# Estimates from a network trained on simulations for possibly hypothetical materials (not first-principles results)

| Compound | Symmetry | Method | Result |
|---|---|---|---|
| orthorhombic Sc$_3$AlSe$_6$ | #36 | ML-r2SCAN + SOC | valence spin splitting 0.00 meV |
| triclinic Tm$_3$BiW$_4$BrO$_{16}$F$_3$ | #2 | ML-r²SCAN | volume 14.2 Å³/atom |
| Ta2Ni21Re6 | Fm-3m | ML-r²SCAN | lead of parallel spins over the best other order 2 meV per magnetic atom |
| LuGa4O5 | Cm | ML-HSE06 | density 6.21 g/cm³ |
| orthorhombic Sr$_3$AgBi$_3$Pt$_2$ | #62 | ML-r2SCAN+rVV10 | elastic constant (C11) 91 GPa |
| monoclinic Li$_3$AlHf$_2$O$_7$ | #15 | ML-r2SCAN shifted to the HSE06 gap | refractive index at 589 nm (along c) 1.87 |
| Mn2CdFeTe2Pd15 | P-3m1 | ML-r²SCAN | resistivity times mean free path along best axis 20.6 ×10⁻¹⁶ Ω m² |
| Ca3Mo2O7 | Fmmm | ML-PBEsol+U | birefringence 0.280 |